YCu2ScTe2Se2 (space group P2_1/m), H_{i} by an ML model of the study of a defect (r2SCAN, against HSE06's band edges) (remark: further charges may be stable) -> energy of formation of the defect with the Fermi energy at the gap centre, in the growth limit that favours it 1.63 eV
As2Te3 (space group C2/m), C_{As}, in the growth that favours it most by ML-r2SCAN+rVV10 with HSE06 band edges (remark: further charges may be stable) -> formation energy for EF in the middle of the band gap 2.69 eV
HfZr3O8 (space group I-42m), N on O's site, in the growth that favours it most by ML-r2SCAN with HSE06 band edges (remark: further charges may be stable) -> formation energy for EF in the middle of the band gap 1.26 eV
GeV2S5 (space group C2/m), interstitial vanadium, in the growth that favours it most by ML-r2SCAN+rVV10 with HSE06 band edges (remark: further charges may be stable) -> formation energy for EF in the middle of the band gap 1.17 eV
Ca2ZrTiSi2O10 (space group P-1), Nb on Ti's site, in the growth that favours it most by ML-r2SCAN with HSE06 band edges (remark: further charges may be stable) -> formation energy for EF in the middle of the band gap -0.62 eV
Ag3CuHf2O6 (space group P6_3), Cr_{Ag}, in the growth that favours it most by ML-r2SCAN with HSE06 band edges (remark: further charges may be stable) -> formation energy for EF in the middle of the band gap 4.24 eV
Na2HgGeSe4 (space group I-42m), V_{Na}, in the growth that favours it most by ML-r2SCAN+rVV10 with HSE06 band edges (remark: further charges may be stable) -> formation energy for EF in the middle of the band gap 0.34 eV
Cs2GeB4S9 (space group C2), Ni_{B}, in the growth that favours it most by ML-r2SCAN+rVV10 with HSE06 band edges (remark: further charges may be stable) -> formation energy for EF in the middle of the band gap 1.18 eV
Zr2Se3S3 (space group Pm), Zr_{S}, in the growth that favours it most by ML-r2SCAN+rVV10 with HSE06 band edges (remark: further charges may be stable) -> formation energy for EF in the middle of the band gap 3.24 eV
Fe2Se3S (space group P2_1), V_{S}, in the growth that favours it most by ML-r2SCAN with HSE06 band edges (remark: further charges may be stable) -> formation energy for EF in the middle of the band gap 2.36 eV
Ca2SiO4 (space group I4/mmm), interstitial Cu, in the growth that favours it most by ML-r2SCAN with HSE06 band edges (remark: further charges may be stable) -> formation energy for EF in the middle of the band gap 5.14 eV
In2Se3 (space group Cc), Sm on In's site, in the growth that favours it most by ML-r2SCAN+rVV10 with HSE06 band edges (remark: further charges may be stable) -> formation energy for EF in the middle of the band gap 1.24 eV
La3AgSiS7 (space group P6_3), V_{La}, in the growth that favours it most by ML-r2SCAN with HSE06 band edges (remark: further charges may be stable) -> formation energy for EF in the middle of the band gap 1.48 eV
Cu2MnSrTe3Se (space group Cm), F_{Se}, in the growth that favours it most by ML-r2SCAN+rVV10 with HSE06 band edges (remark: further charges may be stable) -> formation energy for EF in the middle of the band gap 1.71 eV
InGa7O12 (space group P-1), Zr_{Ga}, in the growth that favours it most by ML-r2SCAN with HSE06 band edges (remark: further charges may be stable) -> formation energy for EF in the middle of the band gap -0.56 eV
BaZr4(PO4)6 (space group R-3), Pm on Ba's site, in the growth that favours it most by ML-r2SCAN with HSE06 band edges (remark: further charges may be stable) -> formation energy for EF in the middle of the band gap 0.90 eV
FeSbSe (space group P21/c), O on Se's site, in the growth that favours it most by ML-r2SCAN with HSE06 band edges (remark: further charges may be stable) -> formation energy for EF in the middle of the band gap 2.03 eV
Na2CdSnO4 (space group P2/m), V_{O}, in the growth that favours it most by ML-r2SCAN with HSE06 band edges (remark: further charges may be stable) -> formation energy for EF in the middle of the band gap 0.39 eV
Lu5GaS9 (space group P-1), Cr_{Ga}, in the growth that favours it most by ML-r2SCAN with HSE06 band edges (remark: further charges may be stable) -> formation energy for EF in the middle of the band gap 1.06 eV
Ba4Ti3O10 (space group Fmm2), Se_{i} by an ML model of the study of a defect (r2SCAN, against HSE06's band edges) (remark: further charges may be stable) -> energy of formation of the defect with the Fermi energy at the gap centre, in the growth limit that favours it 4.62 eV
Cd5ZnO6 (space group C2/m), Ge_{i} by an ML model of the study of a defect (r2SCAN, against HSE06's band edges) (remark: further charges may be stable) -> energy of formation of the defect with the Fermi energy at the gap centre, in the growth limit that favours it -1.35 eV
ScInS3 (space group Cmc21), F on S's site, in the growth that favours it most by ML-r2SCAN+rVV10 with HSE06 band edges (remark: further charges may be stable) -> formation energy for EF in the middle of the band gap 1.10 eV
MgIn3SiAs4P (space group Pmm2), V_{Mg}, in the growth that favours it most by ML-r2SCAN+rVV10 with HSE06 band edges (remark: further charges may be stable) -> formation energy for EF in the middle of the band gap 1.80 eV
Na2S (space group Fm-3m), Pr on Na's site, in the growth that favours it most by ML-r2SCAN with HSE06 band edges (remark: further charges may be stable) -> formation energy for EF in the middle of the band gap -0.19 eV
As2Se3 (space group P21/c), Al on As's site by an ML model of the study of a defect (r2SCAN+rVV10, against HSE06's band edges) (remark: further charges may be stable) -> energy of formation of the defect with the Fermi energy at the gap centre, in the growth limit that favours it 0.73 eV
MgCd2S3 (space group Imm2), Tb on Cd's site, in the growth that favours it most by ML-r2SCAN with HSE06 band edges (remark: further charges may be stable) -> formation energy for EF in the middle of the band gap 0.44 eV
RbCdCl3 (space group Pnma), O_{Cl}, in the growth that favours it most by ML-r2SCAN+rVV10 with HSE06 band edges (remark: further charges may be stable) -> formation energy for EF in the middle of the band gap 1.42 eV
Cu2CdGeSe2S2 (space group Fmm2), Li_{Cd}, in the growth that favours it most by ML-r2SCAN with HSE06 band edges (remark: further charges may be stable) -> formation energy for EF in the middle of the band gap 0.12 eV
ScAlCS (space group P-3), V_{C}, in the growth that favours it most by ML-r2SCAN with HSE06 band edges (remark: further charges may be stable) -> formation energy for EF in the middle of the band gap 0.90 eV
Ba2CaWO6 (space group I4/m), Li on Ca's site, in the growth that favours it most by ML-r2SCAN with HSE06 band edges (remark: further charges may be stable) -> formation energy for EF in the middle of the band gap -0.20 eV
Ga4HgP3SeN (space group R3m), V_{Ga}, in the growth that favours it most by ML-r2SCAN+rVV10 with HSE06 band edges (remark: further charges may be stable) -> formation energy for EF in the middle of the band gap 2.99 eV